Throughout this document, values are a machine-learned model's estimates of what the named functional would produce, not calculations or measurements. Some random noise has been added.

In this work, the solute segregation energy (energy with the dopant at its preferred interface site less that with it in the semiconductor) for the Na_i defect at the buried interface of Co-covered SiGe(110) (remark: an idealized interface) at the ML-predicted r2SCAN level is -0.8 eV.
The relaxed work of separation (cost per unit area of detaching the film, with the impurity on the more favourable face) for fluorite-type CaF2(111) covered first with B at a dose of 1.1e15 cm^-2 and then with Ni(001) (remark: not checked against measurements), according to ML-predicted r2SCAN, is 0.4 J/m2.
The ML-predicted HSE06 prediction for the pairwise binding energy of the nearest-neighbour configuration of the Zr-on-Si substitution and Y occupying one Ge site in SiGe, ordered as zinc blende (the real alloy is random) (remark: all defects neutral) is 2.8 eV.
We report the ML-predicted r2SCAN best-site segregation energy for an interface between EuSi2 and SiGe(001) containing an extra Au atom between lattice sites (remark: an idealized interface) as about -3.2 eV.
Method: ML-predicted r2SCAN; property: solute segregation energy (energy with the dopant at its preferred interface site less that with it in the semiconductor); structure: the Li_i defect where FeGe meets Ge(110) (remark: an idealized interface); value: -1.16 eV.
For a single N atom replacing Se paired with an extra vanadium atom between lattice sites at nearest-neighbour distance in bulk 2H-WSe2, the pair binding strength (energy by which the neutral pair lies below its separate neutral constituents) expected from ML-predicted HSE06 is 2.60 eV.
Result for a single Au interstitial and the Ca_In substitutional defect in adjacent positions in the InP lattice, ML-predicted HSE06 level, pairing energy (isolated neutral defects minus neutral pair, positive if bound): about 1.16 eV.
As for SiGe (F-43m) containing Pd substituting for Ge and interstitial vanadium as nearest neighbours, the binding energy (separated minus paired, all defects neutral) with ML-predicted HSE06 comes out at 2.0 eV.
For one Ni atom in an interstitial position at the interface of ScNiSi on Si(001) (remark: an idealized interface), the ML-predicted r2SCAN segregation energy (best interface site versus semiconductor bulk, negative values favour pile-up) is about -1.38 eV.
For the neutral-pair binding energy (positive when the pair is more stable than its separate neutral parts) for one C atom in an interstitial position as a nearest neighbour of one Re atom in place of a host Si atom in SiGe, the ML-predicted HSE06 value is about 2.0 eV.
Property: neutral-state binding energy; system: B at a site normally held by Zn with an extra F atom between lattice sites as its nearest neighbour in zinc-blende ZnS; ML-predicted HSE06 value: about 3.4 eV.
With exchange and correlation described by ML-predicted r2SCAN, the relaxed work of separation (impurity left on the energetically preferred surface) for a film of Ca(001) on ScB2(10-11) (aluminium diboride structure) with 8.8e14 atoms/cm² of P at the interface (remark: not checked against measurements) is about 0.56 J/m2.
[ML-predicted r2SCAN] The relaxed work of separation (impurity left on the energetically preferred surface) for the Sn(100)/Ti-ended Ti5Si3(0001) (Mn5Si3 structure) junction incorporating 13.9 atoms/nm² of Cl (remark: not checked against measurements) is 0.02 J/m².
In the case of Rh(001) on B-ended aluminium diboride-type NbB2(0001) with Cl at a coverage of 0.38 ML where the two meet (remark: not checked against measurements), the relaxed work of adhesion from ML-predicted r2SCAN is 1.3 J/m2.
The ML-predicted HSE06 result for the neutral-pair binding energy of the 1NN complex of an interstitial Cl atom with the C_Al substitutional defect in α-Al2O3 is 7.0 eV.
For a pair of adjacent defects in silicon comprising P on a host lattice site and the Pd_i defect, the binding energy (energy released when two neutral defects form a neutral pair) expected from ML-predicted HSE06 is about 0.70 eV.
Result for the MoNi4 (relaxed from COD 1523776)/Si(111) heterointerface hosting Se on the Si sublattice (remark: an idealized interface), ML-predicted r2SCAN level, interfacial dopant segregation energy: -2.0 eV.
